{"formula": "amorphous Ag77Zn14Al9 oxide", "xc": "ML-r2SCAN with HSE06's shift", "remark": "a learned potential made the glass; this method failed a lab check", "n at 633 nm": 2.282}